These calculated values have been blurred a little, so none is exact.

At the approximate r2SCAN level, the binding energy E$_b$ (($\mathrm{B_{C}}$–$\mathrm{C_{i}}$)$^{+3}$ from $\mathrm{B_{C}}^{+1}$ + $\mathrm{C_{i}}^{+2}$, positive if bound) for a carbon–boron defect pair ($\mathrm{C_{i}}$–$\mathrm{B_{C}}$) in 4H-SiC (remark: B_C–C_i(+3) has rearranged away from the named sites) is about 4.95 eV.
The table lists the approximate HSE06 E(0/-1) - E$_{VBM}$ for a complex of substitutional vanadium on the silicon site and antisite silicon on the carbon sublattice in 4H-SiC as 1.97 eV.
The short answer is that the approximate r2SCAN+rVV10 with HSE06 band edges valence band offset ΔE$_v$ (positive if lower in the substrate) for the antifluorite Li$_2$O(111)/4H SiC(11$\bar{2}$0) heterojunction is about -0.72 eV.
In the approximate r2SCAN description of diffusion of interstitial lithium in θ-Al$_2$O$_3$ (+1 charge state), the upper-bound migration barrier for 3D percolation is 1.7 eV.
The approximate HSE06 prediction for the binding energy E$_b$ (($\mathrm{Hf_{Si}}$–$\mathrm{P_{Si}}$)$^{-1}$ from $\mathrm{Hf_{Si}}^{0}$ + $\mathrm{P_{Si}}^{-1}$, positive if bound) of a phosphorus–hafnium defect pair ($\mathrm{P_{Si}}$–$\mathrm{Hf_{Si}}$) in alpha-quartz SiO$_2$ (remark: Hf_Si–P_Si(-1) has rearranged away from the named sites; the host may rearrange around Hf_Si–P_Si(-1)) is about 1.58 eV.
The predicted valence band offset ΔE$_v$ (positive if lower in the top layer) for PtSeTe on MoSeTe (remark: this method failed a lab check: barrier for holes), using approximate r2SCAN+rVV10 with HSE06 band edges, is -0.27 eV.
In the approximate HSE06 description of B substituting for Al, Ga or In at the In$_{0.5}$Al$_{0.5}$As/In$_{0.5}$Ga$_{0.5}$As(001) interface (1.44×10¹⁴ per cm²), the change in the band offsets of In$_{0.5}$Al$_{0.5}$As relative to In$_{0.5}$Ga$_{0.5}$As is -0.02 eV.
Approximate HSE06 E(+2/+1) - E$_{VBM}$ for a vacancy–vacancy defect pair ($\mathrm{V_{O}}$–$\mathrm{V_{Be}}$) in wurtzite BeO: 1.00 eV.
If approximate r2SCAN+rVV10 is used for 1L phosphorene on a Sb(0001) electrode, the resulting unrelaxed work of separation W$_{sep}$ is 0.87 J/m².
Using approximate HSE06, we find that the binding energy E$_b$ (neutral defects, positive if bound) for F on C's site next to Si on C's site in 4H-SiC (P63mc) is 1.66 eV.
In the approximate HSE06+SOC description of Al0.125Ga0.875As/In0.125Ga0.875As0.625P0.375 on Al0.125Ga0.875As(001), the conduction band offset ΔE$_c$ (positive if lower in the first layer) is about 0.0 eV.
Note that the approximate HSE06 migration energy in the (0 0 1) plane for diffusion of interstitial indium in rhombohedral TaLiO$_3$ (+3 charge state) is about 3.82 eV.
Note that the approximate r2SCAN with HSE06 band edges p-SBH for Ti2In5 on Si(111) (remark: this method failed its lab check) is about 1.2 eV.
Question: For crystalline Mo3WC4 on amorphous Al2O3 with 4.5 O/nm² between them (remark: a learned potential made the glass), what is the unrelaxed work of separation in approximate r2SCAN? Answer: 2.09 J/m².
